{"compound": "TiAl(101) on HfO2(001) (tetragonal zirconia structure)", "method": "ML-r2SCAN+rVV10", "remark": "this method failed a lab check", "ideal work of separation [J/m^2]": 1.88}
{"compound": "VB7H30C7NO10", "space_group": "P21", "method": "ML-HSE06", "predicted energy gap [eV]": 4.08}